Estimated by a model fitted to DFT

formula  method  work of separation [J/m²]
Pnma ZrGe(001) on Fd-3m LaNi2(110)  estimated r²SCAN+rVV10  2.76